{"compound": "F-43m LiAlGe(110) on F-43m BAs(100)", "method": "ML-r2SCAN+rVV10", "interface dipole [eV]": -1.09}